Pb0.5Ba0.5TiO3/NaSbO3, pseudomorphic on LaGaO3(001); an ML model of a dielectric-dependent hybrid with spin–orbit coupling (remark: this method failed a lab check); electron barrier from the first layer into the second -0.89 eV
CuBe4 in I-4; ML-DFT (r2SCAN); plasma frequency 5.25 eV
crystalline Re3Ti in contact with a-HfSiO4, with 2 interfacial O atoms per nm²; ML-DFT (r2SCAN) (remark: a learned potential made the glass; this method failed a lab check); effective work function 4.48 eV
black As, Ti as a dilute alloying solute; ML-r2SCAN+rVV10; heat of solution from its element -0.60 eV
amorphous Sc69Al18B13 oxide; ML-r2SCAN+rVV10 (remark: a learned potential made the glass); Young's modulus 130 GPa
AgFeSe2 in Ccce; ML-DFT (r2SCAN); electronic permittivity 10.9
Ba2Na4TiGeO8 in P2_1; ML-r2SCAN, quasi-harmonic to first order; mean linear thermal expansion at 300 K by r2SCAN 16.5 10⁻⁶/K
Pt3Pb–InGaAs2 (001) interface; ML-r2SCAN with HSE06 band edges (remark: this method failed a lab check); electron barrier 0.04 eV
Ru in Al at 500 K; ML-DFT (r2SCAN); free energy of segregation to grain boundaries -0.48 eV
Fe in P6_3/mmc, Sn as a dilute alloying solute; ML-DFT (r2SCAN); heat of solution from its element 0.64 eV
KZnF3 in P4/mbm; ML-DFT (r2SCAN) (remark: without LO-TO splitting); highest zone-center phonon 482 cm⁻¹
F-43m BeTe (110) on Cmcm InPO4 (010); ML-r2SCAN+rVV10 with HSE06 band edges; valence offset (film less substrate) 3.02 eV
InGaAs2 channel with an a-Dy0.8Si0.2O1.6 dielectric; ML-r2SCAN with hybrid band edges (remark: a learned potential made the glass; this method failed a lab check; 4f levels left out); electron barrier 2.96 eV
Ga0.18Al0.13S0.69 glass; ML-r2SCAN+rVV10 (remark: a learned potential made the glass); formation energy -0.55 eV/atom
GaZrF7 in Cmme; ML-hybrid DFT (HSE06); predicted band gap 7.87 eV
Hf3MgSc3 in P6mm; ML-r2SCAN, quasi-harmonic to first order; mean linear thermal expansion at 300 K by r2SCAN 9.0 10⁻⁶/K